Within ML-r2SCAN+rVV10, Cu(111) on Ga-ended Ti2GaC(0001) (211 MAX structure) (remark: this method failed a lab check) is found to have an interface separation energy of 3.12 J/m².